Estimates from a network trained on simulations for real and hypothetical materials:

Calculations on Sr3TiO5 [I4/mcm] with ML-HSE yield an optical birefringence of 0.021.
With ML-HSE, we obtain for RbZnF3 [Pnma] an optical birefringence of 0.005.
Calculations on BaSrAl4O8 [Imm2] with ML-r²SCAN yield an optical birefringence of 0.017.
With ML-HSE, we obtain for CaZnTe2 [R-3m] an optical birefringence of 0.122.
Calculations on GeS3 [I212121] with ML-r2SCAN and r2SCAN+rVV10 yield an optical birefringence of 0.369.
Calculations on Ca(H2PO2)2 [C2/c] with ML-HSE yield an optical birefringence of 0.040.
Calculations on NaSn2(VO4)3 [R-3] with ML-HSE yield an optical birefringence of 0.055.
Calculations on Y2SiO5 [C2/c] with ML-r²SCAN yield an optical birefringence of 0.031.